{"compound": "In0.125Al0.875P/In0.125Ga0.875As on GaP(001)", "method": "ML-HSE06 + SOC", "remark": "this method failed a lab check", "hole barrier from the first layer into the second [eV]": -1.20}
{"compound": "(130) Ag5SiC2 surface", "space_group": "#71", "method": "ML-r²SCAN", "work function [eV]": 4.40}
{"compound": "InxAl1−xP (x = 0.75)/InxGa1−xP (x = 0.5625) (substrate: GaAs(001))", "method": "ML-HSE06 + SOC", "remark": "this method failed a lab check", "electron barrier from the first layer into the second [eV]": -0.10}
{"compound": "a-SiO2/a-HfO2 interface with Ta–V oxide interlayer (cation ratio 75:25)", "method": "ML-r²SCAN", "remark": "a learned potential made the glass; this method failed a lab check; the HfO2 is largely crystalline", "threshold shift [V]": -0.285}